compound & functional & remark & Schottky barrier to the conduction band [eV] \\
\hline
TiZn$_{3}$ on an AlAs(001) substrate & ML-r²SCAN with HSE06 band edges & this method failed a lab check & 0.8 \\
PtIn$_{2}$ on a β-Ga$_{2}$O$_{3}$(001) substrate & ML-r²SCAN with HSE06 band edges & this method failed a lab check & 1.0 \\
ErBi on Ga2AsSb(001) & ML-r²SCAN with HSE06 band edges & this method failed a lab check; 4f levels left out & 0.0 \\
PdBi$_{2}$ on a c-BN(001) substrate & ML-r²SCAN with HSE06 band edges & this method failed a lab check & 2.9 \\
CaMg2 on GaAs(001) & ML-r²SCAN with HSE06 band edges & this method failed a lab check & 0.2 \\
Rh$_{2}$Sn on a Si(110) substrate, with Sc segregation & ML-r²SCAN with HSE06 band edges & this method failed a lab check & 0.6 \\
Pd$_{3}$Sn on an AlN(10$\bar{1}$0) substrate & ML-r²SCAN with HSE06 band edges & this method failed a lab check & 3.2 \\
TiRe on an In$_{2}$AsP(110) substrate & ML-r²SCAN with HSE06 band edges & this method failed a lab check & -0.1 \\